Machine-learning estimates, not calculations

crystal, symmetry, case, method, remark, result
monoclinic HfO2, -, Si_O substitution beside Ag substituting for Hf, ML-predicted HSE06, shallow levels aren't counted, transition level above valence band (+1/-1) 3.38 eV
monoclinic ZrO2, -, Cl_O substitutional defect paired with one Ba atom in place of a host Zr atom at nearest-neighbour distance, ML-predicted HSE06, shallow levels aren't counted, position of the -1/-2 level above the VBM 5.07 eV
α-Al2O3, -, Mg_Al-Cr_i pair, ML-HSE06, shallow levels aren't counted, 0/-1 level relative to the VBM 5.82 eV
alpha-GaN, -, Mn substituting for Ga and the Mn_i defect side by side, ML-HSE06, shallow levels aren't counted, ε(0/-1) referenced to the valence band edge 2.85 eV
4H-SiC, -, P on Si's site next to Pd on Si's site, estimated HSE06, shallow levels aren't counted, transition level for +1/0 relative to the VBM 0.72 eV
BN, F-43m, single O atom replacing N as a nearest neighbour of P substituting for B, surrogate HSE06, shallow levels aren't counted, +1/-1 charge-state transition energy above the VBM 4.8 eV